a-ZrO2 with a CoPd metal gate; ML-r²SCAN (remark: a learned potential made the glass; this method failed a lab check); effective work function: 4.7 eV
a-Al2O3 with a MgAl metal gate, with 4.5 interfacial O atoms per nm²; ML-r²SCAN (remark: a learned potential made the glass; this method failed a lab check); effective work function: 3.3 eV